Task: estimate the ML-HSE06 + spin-orbit coupling result for InAs₁₋ₓPₓ (x = 0.625)/indium arsenide on a (001) In₀.₇₅Al₀.₂₅As substrate (remark: this method failed a lab check).
Answer: conduction band offset (second layer relative to the first layer) -0.3 eV

Q: What does ML-HSE06 + spin-orbit coupling give for InSb/AlAs0.375Sb0.625 on GaSb(001) (remark: this method failed a lab check)?
A: The conduction band offset (second layer relative to the first layer) is 0.4 eV.

Q: What does ML-HSE06 + spin-orbit coupling give for Ge₁₋ₓSnₓ (x = 0.0625)/silicon on a (001) GaAs substrate (remark: this method failed a lab check)?
A: The conduction band offset (second layer relative to the first layer) is -0.6 eV.

Q: What does ML-HSE06 + spin-orbit coupling give for InₓAl₁₋ₓAs (x = 0.875)/GaAs₁₋ₓSbₓ (x = 0.4375) on a (001) InP substrate (remark: this method failed a lab check)?
A: The conduction band offset (second layer relative to the first layer) is 0.4 eV.

Task: estimate the ML-HSE06 + spin-orbit coupling result for aluminum phosphide/AlAs₁₋ₓPₓ (x = 0.6875) on a (110) GaAs substrate (remark: this method failed a lab check).
Answer: conduction band offset (second layer relative to the first layer) 0.1 eV

Q: What does ML-HSE06 + spin-orbit coupling give for GaAs₁₋ₓPₓ (x = 0.1875)/GaAs₁₋ₓSbₓ (x = 0.0625) on a (110) Ge substrate (remark: this method failed a lab check)?
A: The conduction band offset (second layer relative to the first layer) is -0.1 eV.

Task: estimate the ML-HSE06 + spin-orbit coupling result for Si0.0625Ge0.9375/Si0.8125Ge0.1875 on Si0.21875Ge0.78125(001) (remark: this method failed a lab check).
Answer: conduction band offset (second layer relative to the first layer) -0.6 eV

Q: What does ML-HSE06 + spin-orbit coupling give for Si₀.₄₃₇₅Ge₀.₅Sn₀.₀₆₂₅/silicon on a (001) Ge substrate (remark: this method failed a lab check)?
A: The conduction band offset (second layer relative to the first layer) is -0.6 eV.

Task: estimate the ML-HSE06 + spin-orbit coupling result for GaP₁₋ₓSbₓ (x = 0.5625)/Al₀.₄₃₇₅Ga₀.₅₆₂₅As₀.₂₅Sb₀.₇₅ on a (001) In₀.₈₁₂₅Ga₀.₁₈₇₅As substrate (remark: this method failed a lab check).
Answer: conduction band offset (second layer relative to the first layer) 0.4 eV

Q: What does ML-HSE06 + spin-orbit coupling give for ZnₓCd₁₋ₓSe (x = 0.5625)/MgS₁₋ₓTeₓ (x = 0.0625) on a (110) Ge substrate (remark: this method failed a lab check)?
A: The conduction band offset (second layer relative to the first layer) is 0.9 eV.

Q: What does ML-HSE06 + spin-orbit coupling give for In₀.₈₁₂₅Al₀.₁₈₇₅As₀.₆₂₅P₀.₃₇₅/In₀.₂₅Al₀.₇₅As₀.₇₅Sb₀.₂₅ on a (001) In₀.₆₂₅Al₀.₃₇₅As substrate (remark: this method failed a lab check)?
A: The conduction band offset (second layer relative to the first layer) is 0.6 eV.

Task: estimate the ML-HSE06 + spin-orbit coupling result for In₀.₅₆₂₅Ga₀.₄₃₇₅As₀.₆₈₇₅Sb₀.₃₁₂₅/Al₀.₂₅Ga₀.₇₅As₀.₄₃₇₅Sb₀.₅₆₂₅ on a (001) InP substrate (remark: this method failed a lab check).
Answer: conduction band offset (second layer relative to the first layer) 0.6 eV